Machine-learning estimates for possibly hypothetical materials (not simulated directly).

| Formula | Symmetry | System | Method | Result |
|---|---|---|---|---|
| Ba4Si3Sb2Se6S | Pnnm | T/K = 300 | ML-r2SCAN+rVV10 | isotopically pure lattice thermal conductivity 0.75 W/m·K |
| Hf5Nb3Ag2P10 | R-3m | - | ML-r²SCAN | modulus of rigidity 57 GPa |
| InPbSn | P4/nmm | - | ML-r²SCAN | predicted energy band gap 0.00 eV |
| RaIrO3 | Pnma | - | ML-r2SCAN+U | bulk modulus 90 GPa |